compound; functional; remark; result
amorphous Lu2O3 on SiGe3; ML-r2SCAN with hybrid band edges; "a learned potential made the glass; this method failed a lab check"; ΔEc (Lu2O3 relative to SiGe3) 2.3 eV
amorphous Zn0.9Zr0.1O1.1 on Si; ML-r2SCAN with hybrid band edges; "a learned potential made the glass; this method failed a lab check"; ΔEc (Zn0.9Zr0.1O1.1 relative to Si) -0.7 eV
amorphous Al0.6Si0.4O1.7 on single-layer MoTe2; ML-r2SCAN with hybrid band edges; "a learned potential made the glass; this method failed a lab check"; ΔEc (Al0.6Si0.4O1.7 relative to MoTe2) 1.8 eV
amorphous Nb0.9Mg0.1O2.35 on 4H-SiC; ML-r2SCAN with hybrid band edges; "a learned potential made the glass; this method failed a lab check"; ΔEc (Nb0.9Mg0.1O2.35 relative to 4H-SiC) -0.2 eV
amorphous Ga0.9Tb0.1O1.5 on single-layer MoS2; ML-r2SCAN with hybrid band edges; "a learned potential made the glass; this method failed a lab check; 4f levels left out"; ΔEc (Ga0.9Tb0.1O1.5 relative to MoS2) 0.6 eV
amorphous Si0.9Lu0.1O1.67N0.19 on single-layer MoTe2; ML-r2SCAN with hybrid band edges; "a learned potential made the glass; this method failed a lab check"; ΔEc (Si0.9Lu0.1O1.67N0.19 relative to MoTe2) 2.2 eV
amorphous Sc0.8Zr0.2O1.6 on 4H-SiC; ML-r2SCAN with hybrid band edges; "a learned potential made the glass; this method failed a lab check"; ΔEc (Sc0.8Zr0.2O1.6 relative to 4H-SiC) 0.5 eV
amorphous Ti0.6Mg0.4O1.6 on InAs; ML-r2SCAN with hybrid band edges; "a learned potential made the glass; this method failed a lab check"; ΔEc (Ti0.6Mg0.4O1.6 relative to InAs) 2.4 eV